A fitted model's guesses (not calculations)

ML-HSE06 hybrid DFT run on SrSc₂(SeO₃)₄ (P1̄), N substitutional on O (remark: further charges may be stable) finished: (0/-1) thermodynamic transition level above the valence band edge = 1.95 eV
ML-r²SCAN with HSE06 band edges run on CuInW2O8 (C2/c), La on Cu's site, in the growth that favours it most (remark: further charges may be stable) finished: defect formation enthalpy with the Fermi energy at midgap = 2.68 eV